# Estimates from a network trained on simulations (not first-principles results)

Compound	Theory	Remark	Hole barrier from the first layer into the second [eV]
In₀.₈₇₅Ga₀.₁₂₅As₀.₂₅P₀.₇₅/AlGaSb (6.25% Al) heterojunction, strained to InAs (001)	ML-HSE06 + SOC	this method failed a lab check	-0.70
Al₀.₂₅Ga₀.₇₅As₀.₀₆₂₅Sb₀.₉₃₇₅/AlGaSb (93.75% Al) heterojunction, strained to In₀.₈₇₅Al₀.₁₂₅As (001)	ML-HSE06 + SOC	this method failed a lab check	0.26
Al0.5Ga0.5As/GaAs0.125P0.875 on GaAs(110)	ML-HSE06 + SOC	this method failed a lab check	-0.01
InAlAs (87.5% In)/AlGaSb (62.5% Al) heterojunction, strained to InAs₀.₆₈₇₅Sb₀.₃₁₂₅ (001)	ML-HSE06 + SOC	this method failed a lab check	-0.26
In0.125Al0.875As/InAs0.8125Sb0.1875 on GaAs(110)	ML-HSE06 + SOC	this method failed a lab check	-1.09
InGaAs (25% In)/In₀.₁₈₇₅Al₀.₈₁₂₅As₀.₆₈₇₅Sb₀.₃₁₂₅ heterojunction, strained to GaAs (110)	ML-HSE06 + SOC	this method failed a lab check	-0.10
In₀.₉₃₇₅Al₀.₀₆₂₅As₀.₈₇₅Sb₀.₁₂₅/In₀.₂₅Al₀.₄₃₇₅Ga₀.₃₁₂₅Sb heterojunction, strained to InAs (001)	ML-HSE06 + SOC	this method failed a lab check	-0.43
GeSn (12.5% Sn)/SiGe (25% Ge) heterojunction, strained to Si₀.₇₅Ge₀.₂₅ (001)	ML-HSE06 + SOC	this method failed a lab check	1.04
InGaN (25% In)/In₀.₁₈₇₅Al₀.₂₅Ga₀.₅₆₂₅N heterojunction, strained to Al₀.₇₅Ga₀.₂₅N (10−10)	ML-HSE06 + SOC	this method failed a lab check	0.26
InAs0.375P0.625/AlAs0.375Sb0.625 on GaSb(001)	ML-HSE06 + SOC	this method failed a lab check	-0.21
In₀.₅Ga₀.₅As₀.₉₃₇₅P₀.₀₆₂₅/Al₀.₈₁₂₅Ga₀.₁₈₇₅As₀.₅Sb₀.₅ heterojunction, strained to Si₀.₃₇₅Ge₀.₆₂₅ (001)	ML-HSE06 + SOC	this method failed a lab check	-0.15
GaAs/AlAsP (6.25% P) heterojunction, strained to GaAs₀.₅P₀.₅ (001)	ML-HSE06 + SOC	this method failed a lab check	0.64
InAlAs (68.75% In)/InAlAs (31.25% In) heterojunction, strained to InP (110)	ML-HSE06 + SOC	this method failed a lab check	0.20
MgSSe (62.5% Se)/In₀.₄₃₇₅Al₀.₅Ga₀.₀₆₂₅As₀.₂₅Sb₀.₇₅ heterojunction, strained to InP (001)	ML-HSE06 + SOC	this method failed a lab check	-2.49
InGaAs (18.75% In)/InGaAs (43.75% In) heterojunction, strained to InP (001)	ML-HSE06 + SOC	this method failed a lab check	0.09
InGaAs (37.5% In)/Al₀.₆₈₇₅Ga₀.₃₁₂₅As₀.₉₃₇₅P₀.₀₆₂₅ heterojunction, strained to GaP₀.₈₁₂₅Sb₀.₁₈₇₅ (110)	ML-HSE06 + SOC	this method failed a lab check	0.62
InAlAs (18.75% In)/GaAs heterojunction, strained to Si₀.₅Ge₀.₅ (110)	ML-HSE06 + SOC	this method failed a lab check	-0.36
In0.375Ga0.625As0.125Sb0.875/MgS0.4375Te0.5625 on ZnTe(001)	ML-HSE06 + SOC	this method failed a lab check	1.66
SiGe (50% Ge)/SiGe (21.875% Ge) heterojunction, strained to Si₀.₂₅Ge₀.₇₅ (001)	ML-HSE06 + SOC	this method failed a lab check	0.14
Cd0.9375Mg0.0625Se/InAs on GaAs(001)	ML-HSE06 + SOC	this method failed a lab check	-0.94
Al₀.₅Ga₀.₅As₀.₉₃₇₅P₀.₀₆₂₅/In₀.₁₂₅Ga₀.₈₇₅As₀.₇₅Sb₀.₂₅ heterojunction, strained to Al₀.₈₇₅Ga₀.₁₂₅As (001)	ML-HSE06 + SOC	this method failed a lab check	-0.75
In0.1875Al0.8125As/AlSb on InP(001)	ML-HSE06 + SOC	this method failed a lab check	-0.81
In0.8125Al0.1875As0.4375P0.5625/In0.8125Al0.1875As0.9375P0.0625 on GaAs0.5625Sb0.4375(001)	ML-HSE06 + SOC	this method failed a lab check	-0.28
SiGe (28.125% Ge)/SiGe (59.375% Ge) heterojunction, strained to Sn₀.₈₇₅Ge₀.₁₂₅ (001)	ML-HSE06 + SOC	this method failed a lab check	-0.11
Al0.4375Ga0.5625As/Al0.5Ga0.5As on In0.5Al0.5P(001)	ML-HSE06 + SOC	this method failed a lab check	0.04
GaAs0.25Sb0.75/In0.3125Al0.375Ga0.3125As0.6875Sb0.3125 on GaSb(001)	ML-HSE06 + SOC	this method failed a lab check	0.34
InAlSb (18.75% In)/In₀.₃₁₂₅Al₀.₆₈₇₅As₀.₈₁₂₅Sb₀.₁₈₇₅ heterojunction, strained to In₀.₂₅Al₀.₇₅Sb (001)	ML-HSE06 + SOC	this method failed a lab check	0.08
InAsSb (50% Sb)/AlSb heterojunction, strained to GaSb (001)	ML-HSE06 + SOC	this method failed a lab check	0.30
InGaP (93.75% In)/InGaP (31.25% In) heterojunction, strained to In₀.₇₅Al₀.₂₅As (001)	ML-HSE06 + SOC	this method failed a lab check	-0.27
SiGe (50% Ge)/InAlAs (6.25% In) heterojunction, strained to GaP₀.₁₈₇₅Sb₀.₈₁₂₅ (001)	ML-HSE06 + SOC	this method failed a lab check	0.72
Zn₀.₂₅Mg₀.₇₅Se₀.₇₅Te₀.₂₅/InAlP (87.5% In) heterojunction, strained to Al₀.₈₁₂₅Ga₀.₁₈₇₅Sb (001)	ML-HSE06 + SOC	this method failed a lab check	-0.69
AlP/In₀.₅₆₂₅Al₀.₄₃₇₅As₀.₄₃₇₅P₀.₅₆₂₅ heterojunction, strained to In₀.₅Al₀.₅As (001)	ML-HSE06 + SOC	this method failed a lab check	-0.19